Learned estimates of DFT results for materials that may not exist (not calculations).

SrHoAgS3 (C2/m, No. 12) by ML-r2SCAN+rVV10 → valence-band density-of-states effective mass 0.96 mₑ
Be5Sb6 (R3m, No. 160) by ML-r²SCAN → ρ_calc 5.14 g/cm^3
SAgInSn2 (I4mm, No. 107) by ML-r²SCAN → lowest bare plasma energy over all polarisations 3.11 eV
CdCu2NiTe4 (I212121, No. 24) by ML-r2SCAN+rVV10 → ρ_calc 6.50 g/cm^3
L21 Cu2ScAl, neutral scandium-site vacancy (V(Sc)), in the scandium-rich limit by ML-r²SCAN → ΔM_tot 0.00 μB
Ca2Mg2CuSi4Pt (P-4m2, No. 115) by ML-r²SCAN → Fermi-level density of states 0.286 per eV per atom
Y2Tm4Cr6O21 (Fd-3m, No. 227) by ML-r2SCAN+U+rVV10 (remark: 4f moments left out) → maximum on-site magnetic moment 1.84 μB
Ca3(VO4)2 (P-1), O vacancy by ML-r2SCAN, against HSE06's band edges → depth ΔE of the deepest defect level from the closer of Ec and Ev 1.76 eV
LaCrSi2Mo2Ir8 (P-42m, No. 111) by ML-r²SCAN → spin polarization of the current 0 %
ordered Ba2LaAl0.5In0.5Se4 (P2/m, No. 10), 300 K by ML-r2SCAN+rVV10 → κL along c 0.87 W/m·K
LiTlBr4 (P21/c) by ML-r2SCAN+rVV10 shifted to the HSE06 gap → photon energy at which the direct absorption coefficient reaches 10 μm⁻¹ 3.02 eV
Rh3RuGe4 (Pm) by ML-r²SCAN → interband contribution to ε2 at 1.25 eV 14.1